Rough figures, taken from calculations and perturbed at random

monoclinic HfO2 [P21/c], one Lu atom in place of a host Hf atom paired with the O monovacancy at nearest-neighbour distance by approximate HSE06 → pair binding energy (Lu_Hf(-1) + v_O(0) → Lu_Hf–v_O(-1)) -0.09 eV
zinc-blende GaAs [F-43m], one Zn atom in place of a host Ga atom as a nearest neighbour of Zn at a site normally held by Ga by approximate HSE06 → binding energy evaluated at mid-gap -0.05 eV
α-quartz SiO2, C_O-H_i pair by approximate HSE06 → binding energy of the -1 complex 4.67 eV
HfZrO4 [Pc], one H atom in an interstitial position directly beside the Ta_Hf substitutional defect, an ordered alloy by approximate HSE06 → binding energy for E_F pinned at the host's own trapped hole's level -0.16 eV
wurtzite GaN [P63mc], nearest-neighbor pair of substitutional carbon on the nitrogen sublattice and an arsenic atom occupying a nitrogen site by approximate HSE06 → charge-conserving binding energy for As_N(0) + C_N(0) → As_N–C_N(0) 0.43 eV
monoclinic ZrO2, Ca substituting for Zr paired with Sc at a Zr site by approximate HSE06 (remark: the host may rearrange around Ca_Zr–Sc_Zr(0); the host may rearrange around Ca_Zr(0); the host may rearrange around Sc_Zr(+1)) → complex binding energy with E_F at the host's own trapped hole's level 0.94 eV
β-Ga2O3, Ti_Ga-O_i pair by approximate HSE06 → binding energy (attraction positive) for Ti_Ga(+1) + O_i(0) → Ti_Ga–O_i(+1) 0.02 eV